ML estimates for possibly hypothetical materials (not calculations):

| Crystal | Space group | Functional | Electron band mass [m_0] |
|---|---|---|---|
| PbNb4O11 | R32 | ML-r²SCAN | 3.2 |